Machine-learning estimates, not calculations

## PtTe(0001) with a Nb3B4(101) overlayer
surrogate r2SCAN+rVV10 results
work of separation: 1.79 J/m²

## 6H SiC(0001)A with a Ca2Pt3O8(0001) overlayer
surrogate r2SCAN+rVV10 results
work of separation: 3.45 J/m²